At the ML-r2SCAN+rVV10 with HSE06 band edges level, a Ca_S center in calcium sulphide (space group P6_3/mmc, No. 194) (growth conditions most conducive to defect formation) (remark: further charges may be stable) shows a defect formation energy with EF halfway between the VBM and CBM of 2.00 eV.
At the ML-r2SCAN with HSE06 band edges level, a La_Sc center in double perovskite Ca2ScSbO6 (growth conditions most conducive to defect formation) (remark: further charges may be stable) shows a defect formation energy with EF halfway between the VBM and CBM of 1.70 eV.